# Output of a DFT surrogate for real and hypothetical materials

formula  space group  case  theory  remark  result
Li2AlGaS4  Cc  substitutional Tl impurity at the S site, growth conditions most conducive to defect formation  ML-r2SCAN with HSE06 band edges  further charges may be stable  midgap formation energy 2.60 eV
TlGe2AsH4Cl6  R3  -  ML-r2SCAN+rVV10  -  shear modulus 4.43 GPa
TiZn3Ir7Pt  I-4m2  -  ML-r²SCAN  -  predicted band gap 0.00 eV
Sr3HfO5  I4/mcm  -  ML-HSE  -  electronic dielectric constant 3.36
Ba2B4Se13  P2_1/c  substitutional Br impurity at the Se site  ML-r2SCAN with HSE06 band edges  further charges may be stable  (-1/0) acceptor level above the valence band 0.92 eV
cubic BAs(110) with an orthorhombic Zr2Se(010) overlayer, coincidence cell 3  -  -  ML-r2SCAN+rVV10  this method failed a lab check  work of separation 2.60 J m-2
interface of BaZrO3 with Ba0.5Ca0.5Zr0.25Hf0.75O3 on a (001) BaZr0.75Sn0.25O3 substrate  -  -  an ML model of a dielectric-dependent hybrid + SOC  this method failed a lab check  conduction-band edge of Ba0.5Ca0.5Zr0.25Hf0.75O3 above that of BaZrO3 0.47 eV
PtAg  R-3m  -  ML-r²SCAN  -  compression modulus 182 GPa